Estimates from a network trained on simulations for real and hypothetical materials

According to ML-r2SCAN+U shifted to the HSE06 gap, Ca3NiO16V4 in #6 has an estimated onset above band gap of 0.101 eV.

According to ML-r2SCAN shifted to the HSE06 gap, Na2O6PuY in #225 has an estimated onset above band gap of 0.155 eV.

At the ML-r2SCAN+rVV10 shifted to the HSE06 gap level, K3RhCl6 in P21/c shows an estimated onset above band gap of 0.116 eV.

According to ML-r2SCAN+rVV10 shifted to the HSE06 gap, IrSSeTl in #186 has an estimated onset above band gap of 0.590 eV.

At the ML-r2SCAN shifted to the HSE06 gap level, Na3NdO3 in P-1 (remark: 4f levels left out) shows an estimated onset above band gap of 0.168 eV.

At the ML-r2SCAN+rVV10 shifted to the HSE06 gap level, Rb2ZrClH5 in I4mm shows an estimated onset above band gap of 0.204 eV.

According to ML-r2SCAN shifted to the HSE06 gap, AgO8OsP2 in #12 has an estimated onset above band gap of 0.097 eV.

At the ML-r2SCAN shifted to the HSE06 gap level, CrHfS6Sc2 in #1 shows an estimated onset above band gap of 0.097 eV.

According to ML-r2SCAN shifted to the HSE06 gap, As2B2CaO7 in #140 has an estimated onset above band gap of 0.174 eV.

At the ML-r2SCAN shifted to the HSE06 gap level, Cd2Cs3F9Mg in #164 shows an estimated onset above band gap of 0.633 eV.

At the ML-r2SCAN+U shifted to the HSE06 gap level, AuFeO2 in #92 shows an estimated onset above band gap of 0.095 eV.

At the ML-r2SCAN+rVV10 shifted to the HSE06 gap level, Ba2BeIn2Se6 in #9 shows an estimated onset above band gap of 0.116 eV.

At the ML-r2SCAN+U shifted to the HSE06 gap level, CrO8RuY2 in #65 shows an estimated onset above band gap of 0.203 eV.

According to ML-r2SCAN shifted to the HSE06 gap, MgTe3Zn2 in #9 has an estimated onset above band gap of 0.057 eV.

According to ML-r2SCAN shifted to the HSE06 gap with spin–orbit coupling, MnSn3Te4 in #215 has an estimated onset above band gap of 0.244 eV.

At the ML-r2SCAN+rVV10 shifted to the HSE06 gap level, Br10NpTb6 in #155 (remark: 4f levels left out) shows an estimated onset above band gap of 0.130 eV.

According to ML-r2SCAN+U shifted to the HSE06 gap, Ni2MnSnO6 in R3 has an estimated onset above band gap of 0.168 eV.

At the ML-r2SCAN shifted to the HSE06 gap with spin–orbit coupling level, Cs15GaIn2Te12 in #8 shows an estimated onset above band gap of 0.104 eV.

At the ML-r2SCAN+rVV10 shifted to the HSE06 gap level, TlCPH6Br3 in Pm shows an estimated onset above band gap of 0.077 eV.

According to ML-r2SCAN+rVV10 shifted to the HSE06 gap, CCl2I2Rb2 in #107 has an estimated onset above band gap of 0.292 eV.

According to ML-r2SCAN shifted to the HSE06 gap, AlSbSiO6 in P42nm has an estimated onset above band gap of 0.810 eV.

At the ML-r2SCAN shifted to the HSE06 gap level, Ca4ScO(BO3)3 in P1 shows an estimated onset above band gap of 0.336 eV.

According to ML-r2SCAN shifted to the HSE06 gap, CdIn2Si19Te8S4 in C2/c has an estimated onset above band gap of 0.402 eV.

At the ML-r2SCAN shifted to the HSE06 gap level, lanthanum pentaphosphide in #11 shows an estimated onset above band gap of 0.779 eV.